Estimates, from a fitted model

Table. ML-estimated highest optical phonon frequency [cm-1].
Ag2 As1 Eu1 Fe2 O8: 807
CaIr0.1Rh0.9O3: 663
Tm4Mn6H6Se3O21: 1611
Cu1 O5 Sm3: 632
O6 Pt1 V2: 871
As1 Br1 S1: 372
Ba1 Br4 C2 N4 (#2): 1981
CoPd1.6Pt0.4 (#139): 239
Cr4 O15 Y2: 1014
Ca3 Cr1 O6: 828
Br2 C1 Te4: 758
B4 Cu1 Eu2 O10: 1239
Cl9 S3 Sm3 W1: 433
Gd6PbCl10: 283
Co1.2Fe0.8Si: 419
Cu2 H3 N11: 3414